Within ML-r2SCAN+rVV10, the (010) face of Ca₅Ge₂P₆ (Pbam) (from the bulk band edges) is found to have an ionisation energy of 2.25 eV.

Within ML-r2SCAN+rVV10, the (110) face of AgNO₃·3H₂O (Cmcm) (from the bulk band edges) is found to have an ionisation energy of 6.16 eV.

The (100) face of V₃Ni₅Sb₅ (C2) (from the bulk band edges) was studied in ML-HSE06, where its ionisation energy equals 4.75 eV.

Within ML-r2SCAN+rVV10, the (101) face of Ca₃Al₂P₄ (Pnma) (from the bulk band edges) is found to have an ionisation energy of 3.76 eV.

Within ML-r2SCAN+rVV10, the (10-11) surface of Ca2IBr3 (P-3m1) (from the bulk band edges) is found to have an ionisation energy of 7.02 eV.

The (10-10) face of Zr₃TlIn₅Sn₂Se₁₅ (P3₁) (from the bulk band edges) was studied in ML-r2SCAN+rVV10, where its ionisation energy equals 5.18 eV.

The (210) face of Li₂BeV₂Te₂O₁₁ (P2₁) (from the bulk band edges) was studied in ML-HSE06, where its ionisation energy equals 8.28 eV.

Within ML-r2SCAN+U, the (001) face of TlBa₂Cr₂F₁₁ (I4/mmm) (from the bulk band edges) is found to have an ionisation energy of 5.76 eV.

Within ML-r2SCAN, the (100) face of double perovskite Ba₂ZnMoO₆ (from the bulk band edges) is found to have an ionisation energy of 4.14 eV.

Within ML-HSE06, the (010) surface of Ba4PtWO8 (Cmmm) (from the bulk band edges) is found to have an ionisation energy of 3.02 eV.

The (110) surface of Ga2SbP (I-42d) (from the bulk band edges) was studied in ML-r2SCAN+rVV10, where its ionisation energy equals 5.01 eV.

Within ML-HSE06, the (0001) face of BaUNbO₆ (P-31c) (from the bulk band edges) is found to have an ionisation energy of 3.72 eV.

The (10-14) face of La₃EuO₆ (R-3) (from the bulk band edges) was studied in ML-HSE06, where its ionisation energy equals 5.15 eV.

Within ML-HSE06, the (20-1) surface of Be2Cd6Si8As9P7 (P21) (from the bulk band edges) is found to have an ionisation energy of 5.46 eV.

Within ML-r2SCAN+rVV10, the (110) face of Ca₄GeS₅ (I4) (from the bulk band edges) is found to have an ionisation energy of 4.94 eV.

The (111) face of H₂₇C₄₀IN₁₀ (C2/c) (from the bulk band edges) was studied in ML-r2SCAN+rVV10, where its ionisation energy equals 5.16 eV.